README: all listed values are machine-learned estimates of what the stated method would give and should not be cited as calculations or measurements. Some random noise has been added.

We report the ML-estimated DFT-r2SCAN film-substrate work of separation (including relaxation, with the impurity remaining on the surface where it is more stable) for the Rh(001)/B-ended aluminium diboride-structured NbB<sub>2</sub>(0001) boundary decorated with 1.0e15 atoms/cm² of H (remark: not checked against measurements) as 2.82 J/m².
ML-estimated DFT-r2SCAN relaxed interfacial work of separation for Os(0001)/Pt-ended delafossite-structured PtCoO<sub>2</sub>(0001) with P at a coverage of 1/4 ML between film and substrate (remark: not checked against measurements): 3.7 J/m².
The relaxed work of separation (impurity left on the energetically preferred surface) obtained with ML-estimated r2SCAN+rVV10 for an overlayer of Hf(0001) on FeSi-structured CoSi(001) with 10.4 atoms of B per square nanometre at the buried interface (remark: this method has passed no lab check, and failed one on pairs that react) is 3.8 J/m².
For a layer of Ni(111) on a substrate of rutile-structured RuO<sub>2</sub>(100) with 14.4 atoms of Cr per square nanometre sandwiched between them (remark: not checked against measurements), ML-estimated DFT-r2SCAN gives the relaxed adhesion energy (work per area to split the interface, minimized over which surface keeps the impurity) as 4.00 J/m².
Next is an interface holding 5.5 atoms of S per square nanometre between Pb(111) and ruthenium diboride-structured RuB<sub>2</sub>(110) (remark: this method has passed no lab check, and failed one on pairs that react), where ML-estimated r2SCAN+rVV10 puts the relaxed interfacial work of separation at about 0.7 J/m².
For Pt(001) deposited over 8.5 Cl atoms per square nanometre on O-ended delafossite-structured PdCoO<sub>2</sub>(0001) (remark: not checked against measurements), the work of separation expected from ML-estimated DFT-r2SCAN is 0.2 J/m².
Evaluating the relaxed work of separation for a film of Sn(100) on Sc-ended aluminium diboride-structured ScB<sub>2</sub>(0001) with an amount of H equivalent to 1.25 ML at the interface (remark: not checked against measurements) with ML-estimated DFT-r2SCAN gives 0.6 J/m².
With ML-estimated r2SCAN+rVV10, the relaxed work of separation (cost per unit area of detaching the film, with the impurity on the more favourable face) for an overlayer of La(111) on Al-ended 312 MAX-structured Ti<sub>3</sub>AlC<sub>2</sub>(0001) with B at 0.56 monolayer coverage at the buried interface (remark: this method has passed no lab check, and failed one on pairs that react) is 2.0 J/m².
The entry for the RuAl(110)/ζ-Fe2N-structured W<sub>2</sub>C(101) stack with O at a dose of 9.4e14 cm^-2 between the layers (remark: this method has passed no lab check, and failed one on pairs that react) records the ML-estimated r2SCAN+rVV10 relaxed separation work as 2.22 J/m².
What does ML-estimated r2SCAN+rVV10 give for the relaxed work of separation (impurity left on the energetically preferred surface) of Pt<sub>3</sub>Sn(111) in contact with Pd-ended delafossite-structured PdCoO<sub>2</sub>(0001) across an interface containing F at an areal density of 11.2 nm^-2 (remark: this method has passed no lab check, and failed one on pairs that react)? about 2.44 J/m².
In this work, the interfacial work of separation for the interface between Pd(111) and ZrO<sub>2</sub>(-111) (baddeleyite type) containing 0.16 ML of Cl (remark: this method failed a lab check: a work of adhesion's change between two substrates) at the ML-estimated r2SCAN+rVV10 level is 0.57 J/m².
For AgMg(110)/aluminium diboride-structured ScB<sub>2</sub>(10-11) with 4.8 atoms/nm² of F between film and substrate (remark: not checked against measurements), we find the ML-estimated DFT-r2SCAN work of separation (relaxed separated slabs minus the joined interface, per unit area, with the impurity on its preferred side) to be about 1.0 J/m².
The ML-estimated r2SCAN+rVV10 result for the film-substrate work of separation (including relaxation, with the impurity remaining on the surface where it is more stable) of the Ir(111)/In<sub>2</sub>O<sub>3</sub>(0001) (corundum type) interface with O at a coverage of 3/4 ML (remark: this method failed a lab check: a work of adhesion's change between two substrates) is 0.9 J/m².
Applied to Mo(110) deposited over 1.1e15 Cl atoms per square centimetre on berlinite-structured AlPO<sub>4</sub>(10-12) (remark: this method failed a lab check: a work of adhesion's change between two substrates), ML-estimated r2SCAN+rVV10 gives the relaxed separation energy per unit area as 0.4 J/m².
In this work, the relaxed work of separation for Ag(001) on rutile-structured IrO<sub>2</sub>(100) with B at an areal density of 3.5 nm^-2 between them (remark: this method has passed no lab check, and failed one on pairs that react) at the ML-estimated r2SCAN+rVV10 level is about 1.2 J/m².
In the ML-estimated DFT-r2SCAN description of a layer of Zr(0001) on a substrate of FeB-structured TiSi(110) with an amount of Cl equivalent to 0.53 ML sandwiched between them (remark: not checked against measurements), the work of separation is about 1.0 J/m².
Our ML-estimated r2SCAN+rVV10 estimate of the relaxed interfacial work of separation for Al(001) in contact with rock salt-structured VN(001) across an interface containing 2.7 Cl atoms per square nanometre (remark: this method has passed no lab check, and failed one on pairs that react) is 0.9 J/m².
